| formula | theory | remark | interfacial work of separation [J m⁻²] |
|---|---|---|---|
| hexagonal NiAs(10-10) on a rhombohedral LiTaO3(11-20) substrate | ML-r2SCAN+rVV10 | this method failed a lab check | 0.6 |
| cubic Na2O(110) on a tetragonal CuAlSe2(110) substrate | ML-r2SCAN+rVV10 | this method failed a lab check | 1.6 |
| rhombohedral RbErO2(0001) on a rhombohedral KYS2(10-11) substrate | ML-r2SCAN+rVV10 | this method failed a lab check | 0.4 |
| trigonal GeO2(10-10) on an orthorhombic GeSe(100) substrate | ML-r2SCAN+rVV10 | this method failed a lab check | 1.0 |
| cubic Ag2MoO4(111) on a monoclinic Nb2Se(001) substrate | ML-r2SCAN+rVV10 | this method failed a lab check | 1.4 |
| trigonal MgO2H2(0001) on a rhombohedral RbSmO2(0001) substrate | ML-r2SCAN+rVV10 | this method failed a lab check | 0.2 |
| monoclinic TaSb2(001) on a hexagonal MnSb(10-10) substrate | ML-r2SCAN+rVV10 | this method failed a lab check | 1.9 |
| cubic Ac(111) on a cubic NbIr3(110) substrate, fit 3 | ML-r2SCAN+rVV10 | this method failed a lab check | 3.9 |
| tetragonal Na4OI2(001) on a cubic Li2Se(110) substrate | ML-r2SCAN+rVV10 | this method failed a lab check | 0.2 |
| cubic ScNi2(100) on a rhombohedral BiFeO3(11-20) substrate | ML-r2SCAN+rVV10 | this method failed a lab check | 3.9 |
| cubic AlAs(110) on a tetragonal CuBS2(103) substrate | ML-r2SCAN+rVV10 | this method failed a lab check | 0.8 |
| hexagonal Re(10-10) on a rhombohedral Ga2O3(01-12) substrate | ML-r2SCAN+rVV10 | this method failed a lab check | 2.4 |